# Properties predicted by machine learning

ML-r2SCAN with HSE06's shift predicts that amorphous Al43Hf36Si21 oxide (remark: a learned potential made the glass; this method failed a lab check) has a predicted optical gap E_opt from Tauc extrapolation of 5.93 eV.